Machine-learning estimates, not calculations

formula & method & separation work [J/m^2] \\
\hline
film of hexagonal Hf(0001) on cubic Nb$_3$Sn(100) & ML-r²SCAN+rVV10 & 3.9 \\